Please note that all values here are machine-learned estimates of the indicated method's results, not actual calculations or measurements. Some random noise has been added.

The surrogate DFT-r2SCAN bulk-to-interface segregation energy for Sn at a site normally held by Si at the junction of ScIn3 and Si(100) (remark: an idealized interface) is about -0.4 eV.
Property: pairing energy (positive if bound) for neutral pair from neutral constituents; system: interstitial N next to interstitial Nb in diamond cubic Si (Fd-3m); surrogate DFT-HSE06 value: about 1.8 eV.
In the case of one Mg atom in place of a host Ge atom at the boundary between Ge(100) and a film of RuO2 (remark: an idealized interface), the segregation energy (minimum dopant energy over interface sites minus its energy within the semiconductor) from surrogate DFT-r2SCAN is about -3.83 eV.
For a nearest-neighbor Pd$_{i}$–Ti$_{i}$ pair in zircon-type ZrSiO$_{4}$, the pairing energy for neutral defects (positive means attraction) expected from surrogate DFT-HSE06 is about 1.7 eV.
